Calculated results with some random noise added

compound  space group  case  functional  remark  result
hexagonal La2O3  P-3m1  Ge on La's site next to N on O's site  approximate HSE06  -  binding energy E_b for E_F = E_v + E_g/2 (> 0 is attractive) 1.07 eV
bulk 2H-MoS2  P63/mmc, No. 194  Si interstitial migration, q=+2  approximate HSE06  -  2D migration barrier in the (0 0 1) plane 0.82 eV
alpha-GaN  -  Li–O complex (LiGa–ON)  approximate HSE06  -  binding energy E_b for Li_Ga× + O_N• → (Li_Ga-O_N)• (> 0 is attractive) 0.84 eV
wurtzite AlN  P63mc, No. 186  Be–Li complex (BeAl–LiAl)  approximate HSE06  -  binding energy E_b for Be_Al′ + Li_Al× → (Be_Al-Li_Al)′ (> 0 is attractive) 0.44 eV
Al2O3  C2/m  Cu migration by the interstitial mechanism, θ-phase, charge +1  approximate r2SCAN  -  migration energy along [0 1 0] 0.56 eV
alpha-quartz GeO2  -  Y–vacancy complex (YGe–VO)  approximate HSE06  a lower state of Y_Ge–v_O(+2) may be missing; Y_Ge can rearrange into a lower defect  binding energy E_b for Y_Ge× + Vac_O•• → (Y_Ge-Vac_O)•• (> 0 is attractive) 1.54 eV
alpha-quartz SiO2  P3221, No. 154  C–Ge complex (CO–GeSi)  approximate HSE06  C_O–Ge_Si can rearrange into a lower defect  binding energy E_b for C_O′′ + Ge_Si× → (C_O-Ge_Si)′′ (> 0 is attractive) 1.05 eV
baddeleyite-type HfO2  -  Lu–Sn complex (LuHf–SnHf)  approximate HSE06  -  binding energy E_b for neutral defects (> 0 is attractive) 0.07 eV
monoclinic ZrO2  -  Al–La complex (AlZr–LaZr)  approximate HSE06  the host may rearrange around Al_Zr–La_Zr(0)  binding energy E_b for Al_Zr× + La_Zr× → (Al_Zr-La_Zr)× (> 0 is attractive) 1.8 eV
β-Ga2O3  C2/m  F on O's site next to N on O's site  approximate HSE06  -  binding energy E_b for F_O• + N_O× → (F_O-N_O)• (> 0 is attractive) -0.28 eV
SiC  P63mc  W migration by the interstitial mechanism, 4H, charge 0  approximate r2SCAN  -  2D migration barrier in the (0 0 1) plane 2.99 eV
zinc-blende SiGe  F-43m, No. 216  Ga–Ga complex (GaSi–GaSi), compositionally ordered alloy  approximate HSE06  -  binding energy E_b for n-type limit, E_F = E_c (> 0 is attractive) -0.41 eV
diamond cubic Si  Fd-3m, No. 227  Au–O complex (Au_Si–O_i)  approximate HSE06  -  ε(0/-) − E_v 0.45 eV
bixbyite Sc2O3  -  Zr–vacancy complex (ZrSc–VO)  approximate HSE06  -  ε(-/2-) − E_v 5.97 eV
zinc-blende InP  -  Cd–Zn complex (CdIn–ZnIn)  approximate HSE06  Cd_In–Zn_In(-1) may not be converged  ε(-/2-) − E_v 0.72 eV
periclase (MgO)  -  Ti–vacancy complex (TiMg–VMg)  approximate HSE06  -  binding energy E_b for Ti_Mg•• + Vac_Mg× → (Ti_Mg-Vac_Mg)•• (> 0 is attractive) 0.35 eV
Y2O3  Ia-3  Ca migration by the vacancy mechanism, bixbyite, on Y's site, paired with a vacancy of Y, charge -4  approximate HSE06  The guest and the vacancy have formal charges of one sign, so they may repel, and be kept together only by the definition  3D migration barrier 2.7 eV
zinc-blende GaAs  F-43m, No. 216  In–vacancy complex (InGa–VAs)  approximate HSE06  -  ε(-/2-) − E_v 1.16 eV
CuAu-I ordered InGaAs2  P-4m2  Be on Ga's site next to a vacancy of In, an ordered alloy  approximate HSE06  Be_Ga–v_In(0) can rearrange into a lower defect; the host may rearrange around Be_Ga–v_In(0); Be_Ga–v_In can rearrange into a lower defect; v_In can rearrange into a lower defect  binding energy E_b for Be_Ga′ + Vac_In× + h⁺ → (Be_Ga-Vac_In)× (> 0 is attractive) 1.25 eV
HfZrO4  Pc  Al on Zr's site next to interstitial H, an ordered alloy  approximate HSE06  -  binding energy E_b for Al_Zr′ + H_i• → (Al_Zr-H_i)× (> 0 is attractive) 0.86 eV
cubic diamond (C)  -  Sn–C complex (Sn_C–C_i)  approximate HSE06  Sn_C–C_i(-1) may not be converged; Sn_C–C_i(-2) may not be converged  ε(-/2-) − E_v 5.41 eV